A machine-learned model estimated all of the following values to approximate the stated functional; they are not calculations or measurements. Some random noise has been added.

Within ML-r2SCAN+rVV10, the relaxed adhesion energy (work per area to split the interface, minimized over which surface keeps the impurity) for Ir(001) on baddeleyite-type ZrO2(-111) with a sheet density of 3.4e14 Cr atoms per cm² trapped beneath the film (remark: this method failed a lab check: a work of adhesion's change between two substrates) comes to 2.12 J/m².
The ML-r2SCAN+rVV10 interfacial work of separation (both surfaces relaxed, impurity retained by the one that binds it more strongly) for a film of V(110) on lithium niobate-type LiTaO3(10-10) with P at 2/3 monolayer coverage at the interface (remark: this method failed a lab check: a work of adhesion's change between two substrates) is 0.54 J/m2.
Density functional theory with ML-r2SCAN+rVV10 puts the work of separation for CaZrO3(001) (orthorhombic perovskite structure) coated with W(110), with 8.7 F atoms per square nanometre at the boundary (remark: this method failed a lab check: a work of adhesion's change between two substrates) at 2.1 J/m².
If you need the relaxed adhesion energy (work per area to split the interface, minimized over which surface keeps the impurity) for zircon-type HfSiO4(100) covered first with 11.5 atoms/nm² of S and then with Cu(111) (remark: this method failed a lab check: a work of adhesion's change between two substrates), ML-r2SCAN+rVV10 gives 0.45 J/m2.
The ML-r2SCAN+rVV10 number for the work of separation (relaxed separated slabs minus the joined interface, per unit area, with the impurity on its preferred side) of an overlayer of In(101) on caesium chloride-type RuSi(110) with a sheet density of 1.4e15 C atoms per cm² at the buried interface (remark: this method has passed no lab check, and failed one on pairs that react) is 0.7 J/m².
What does ML-r2SCAN+rVV10 give for the interfacial work of separation of rock salt-type MgO(001) covered first with 2.5 atoms of F per square nanometre and then with Al(001) (remark: this method failed a lab check: a work of adhesion's change between two substrates)? about 0.5 J/m2.
We report the ML-r2SCAN+rVV10 relaxed work of separation (cost per unit area of detaching the film, with the impurity on the more favourable face) for the interface between Ag(111) and molybdenum disilicide-type MoSi2(001) containing 9.8 atoms of B per square nanometre (remark: this method has passed no lab check, and failed one on pairs that react) as 1.6 J/m2.
Checked the ML-r2SCAN+rVV10 film-substrate work of separation (including relaxation, with the impurity remaining on the surface where it is more stable) for the Pt(111)/rhombohedral oxyfluoride-type YOF(0001) interface with 5.8 N atoms per square nanometre (remark: this method failed a lab check: a work of adhesion's change between two substrates) and got 0.37 J/m².
